Please note that all values here are machine-learned estimates of the indicated method's results, not actual calculations or measurements. Some random noise has been added.

Note that the ML-estimated hybrid DFT (HSE06) association energy (neutral pair from neutral constituents, positive = bound) for an Y–Mo defect pair (Y_Ge–Mo_i) in α-quartz germania (#152) is 5.8 eV.
[ML-estimated hybrid DFT (HSE06)] The pair binding energy (positive = bound) for neutral pair from neutral constituents for the complex formed by La-site Be and O-site S in rhombohedral lanthanum aluminum oxide (No. 167) is about 1.4 eV.
For the V_S–Cr_i pair in 2H-moly disulfide (P63/mmc), the binding energy (positive if they attract) (between neutral defects) expected from ML-estimated hybrid DFT (HSE06) is about 1.7 eV.
The ML-estimated hybrid DFT (HSE06) result for the pairing energy (positive = bound) for neutral pair from neutral constituents of the N–Mn complex (N_S–Mn_i) in 2H-tungsten disulfide is 2.38 eV.
Q: What is the ML-estimated hybrid DFT (HSE06) E_b for neutral pair from neutral constituents (> 0 is attractive) for Re on Si's site next to interstitial C in beta-Si3N4 (P63/m)? A: 3.7 eV.
[ML-estimated hybrid DFT (HSE06)] The association energy for neutral pair from neutral constituents (isolated defects minus complex) for a defect pair of copper substituting for zinc and a sodium interstitial in zinc-blende ZnSe is 2.83 eV.
If ML-estimated hybrid DFT (HSE06) is used for a vacancy of O next to interstitial Ag in monoclinic HfO2 (P21/c), the resulting Eb (neutral pair from neutral constituents, positive = bound) is 2.2 eV.
The E_bind (positive means attraction) for neutral pair from neutral constituents for Au on the La site complexed with Te on the O site (AuLa–TeO) in hexagonal lanthanum oxide, according to ML-estimated hybrid DFT (HSE06), is about 1.9 eV.
Density functional theory with ML-estimated hybrid DFT (HSE06) puts the binding energy (positive if they attract) (between neutral defects) for the sulfur interstitial neighboring a tellurium substitutional on antimony in GaSb at 0.6 eV.
Checked the ML-estimated hybrid DFT (HSE06) binding energy E<sub>b</sub> for neutral pair from neutral constituents (energy cost of separating the pair) for Br<sub>O</sub>–Sr<sub>Sn</sub> in rutile tin dioxide and got about 3.2 eV.
The ML-estimated hybrid DFT (HSE06) prediction for the binding energy (positive if they attract) (between neutral defects) of interstitial Cu next to interstitial S in HfSiO4 (I41/amd) is about 3.9 eV.
This section concerns a complex of F at an interstitial site and a H dopant on a Te site (F_i–H_Te) in ZnTe, whose binding energy (positive if they attract) (between neutral defects) in ML-estimated hybrid DFT (HSE06) is about 2.2 eV.
Note on a vacancy of Al next to interstitial Li in rhombohedral LaAlO3 (R-3c): E_bind for neutral defects (positive means attraction) with ML-estimated hybrid DFT (HSE06) is 7.1 eV.
Density functional theory with ML-estimated hybrid DFT (HSE06) puts the association energy (neutral defects, positive means attraction) for the Taᵢ–Mg(Al) complex in 2H-AlN at about 6.0 eV.
The ML-estimated hybrid DFT (HSE06) number for the binding energy (positive if they attract) (between neutral defects) of a Ga vacancy complexed with a substitutional Pt impurity at the Ga site (VGa–PtGa) in 3C-GaP is about 0.1 eV.
As for a S interstitial neighboring a Zr substitutional on Be in wurtzite BeO, the binding energy (positive if they attract) (between neutral defects) with ML-estimated hybrid DFT (HSE06) comes out at 6.00 eV.
Result for an Au interstitial defect neighboring Al on the Si site (Au_i–Al_Si) in β-silicon nitride, ML-estimated hybrid DFT (HSE06) level, binding energy (positive if they attract) (between neutral defects): 1.94 eV.
